Machine-learning estimates, not calculations

Compound	Symmetry	Case	Functional	Remark	Result
monoclinic HfO2	-	Li occupying one Hf site and one Y atom in place of a host Hf atom on neighbouring sites	surrogate HSE06	-	binding energy in the neutral charge state 1.2 eV
corundum (Al2O3)	-	Nb on Al's site next to interstitial Cu	ML-predicted HSE06	shallow levels aren't counted	E(+4/+3) − E_VBM 1.93 eV
4H-SiC	-	vacancy-mediated vanadium diffusion on the Si sublattice, q=+1	ML-r2SCAN	-	migration barrier 5.51 eV
α-quartz SiO2	P3221	interstitial F next to interstitial vanadium (V, which isn't a vacancy)	ML-predicted HSE	-	pair binding energy (positive means attraction) for Fᵢ¹⁻ + vanadiumᵢ⁰ → (Fᵢ–vanadiumᵢ)¹⁻ 0.46 eV
zinc-blende GaAs	-	complex of Ta on the Ga site and a vacancy on the Ga site	surrogate HSE06	shallow levels aren't counted	transition level above valence band (0/-1) 0.42 eV
Si-I	-	interstitial H next to interstitial Li	estimated HSE06	-	binding energy (positive if they attract) (H_i(-1) + Li_i(+1) → H_i–Li_i(0)) 1.09 eV
HfZrO4	Pc	complex of a S_O substitution and Y on the Zr site, an ordered alloy	ML-estimated HSE06	shallow levels aren't counted	thermodynamic +3/+1 level above the valence band 1.7 eV
α-Ge	-	V_Ge defect directly beside Au occupying one Ge site	ML-estimated HSE06	-	fixed-charge binding energy (q = -3) 1.37 eV
α-GaN	-	Be at an interstitial site and a single F atom replacing N on neighbouring sites	ML-HSE06	-	binding energy in the neutral charge state 1.22 eV
monoclinic ZrO2	-	Ag on Zr's site next to interstitial H	ML-estimated HSE06	-	Fermi-level-dependent binding energy at the host's own trapped hole's level 0.21 eV
hexagonal La2O3	-	nearest-neighbour configuration of Ta substituting for La and the Sc_La substitutional defect	surrogate HSE06	-	binding energy (positive if they attract) (between neutral defects) 0.24 eV